Calculated results with some random noise added

At the approximate HSE06 level, a complex of Sn occupying one Ga site and the In monovacancy at nearest-neighbour separation in crystalline InGaZnO4, with Ga and Zn ordered in rows (remark: Sn_Ga–v_In(-1) can rearrange into a lower defect; Sn_Ga–v_In(-2) can rearrange into a lower defect; Sn_Ga–v_In can rearrange into a lower defect) shows an energy of the -1/-2 transition below the conduction band bottom of 1.82 eV.
According to approximate HSE06, Mg on Hf's site next to Ti on Hf's site in polar orthorhombic HfO2 (remark: the host may rearrange around Mg_Hf–Ti_Hf(0)) has a transition level below conduction band (0/-2) of 4.79 eV.
According to approximate HSE06, a vacant O site and one Zr atom in place of a host Y atom side by side in cubic Y2O3 (space group Ia-3) has a transition level below conduction band (-1/-2) of 0.49 eV.
At the approximate HSE06 level, a nearest-neighbor pair of Si in place of one Al atom and Hf substituting for Al in sapphire (Al2O3) shows a CBM-referenced depth of ε(+2/0) of 2.76 eV.